Surrogate-model predictions

When P6/mmm ThIr5(10-10) on F-43m BP(100) is calculated with ML-r2SCAN+rVV10 (remark: this method failed a lab check: work of separation), the work of separation is 4.45 J/m².

We ran ML-r2SCAN+rVV10 on Mo (110) [Im-3m]/Al (111) [Fm-3m] and found that its work of separation is 4.29 J/m².

When P-3m1 Sc2C(01-11) on C2/m Ni3Sn4(100) is calculated with ML-r2SCAN+rVV10, the work of separation is 2.97 J/m².

When P21/m TaS3(10-2) on P213 RhSi(100) is calculated with ML-r2SCAN+rVV10, the work of separation is 0.82 J/m².

When MnAs (10-10) [P6_3/mmc]/Cr5B3 (101) [I4/mcm] is calculated with ML-r2SCAN+rVV10, the work of separation is 3.36 J/m².

When Sb2Te (0001) [P-3m1]/Sc2C (0001) [P-3m1] is calculated with ML-r2SCAN+rVV10, the work of separation is 1.95 J/m².

When TiSi2 (001) [Fddd]/Ta2O5 (100) [C2/c] is calculated with ML-r2SCAN+rVV10 (remark: this method failed a lab check: work of separation), the work of separation is 1.44 J/m².

We ran ML-r2SCAN+rVV10 on Co2FeAl (110) [Fm-3m]/ErAuSn (110) [F-43m] (remark: this method failed a lab check: work of separation) and found that its work of separation is 2.92 J/m².